Predictions of a model fitted to DFT for known or invented materials

O3-CrKS₂(101̄4) surface by ML-r2SCAN meta-GGA => surface energy σ 0.42 J/m2
CdS0.375Se0.5625Te0.0625/GaAs0.0625Sb0.9375 on Hg0.5Mg0.5Se(001) by ML-HSE06 + spin-orbit coupling (remark: this method failed a lab check) => E_v(CdS₀.₃₇₅Se₀.₅₆₂₅Te₀.₀₆₂₅) - E_v(GaAs₀.₀₆₂₅Sb₀.₉₃₇₅) -1.45 eV
a-Si–Al–Ta–O–N (20.2 at.% Si, 8.2 at.% Al, 7.1 at.% Ta, 52.9 at.% O and 11.6 at.% N) by an ML model of a learned potential => ρ 3.64 g/cm3
InTl₂Zn₂ (P4/mbm) by ML-r2SCAN meta-GGA => resistivity ρ at 300 K 24.3 uOhm cm